Estimated by a model fitted to DFT

{"formula": "monoclinic ZrO2", "sg": "P21/c", "case": "Ge substituting for Zr directly beside one Re atom in place of a host Zr atom", "xc": "estimated HSE06", "binding energy, neutral complex from neutral partners [eV]": 0.19}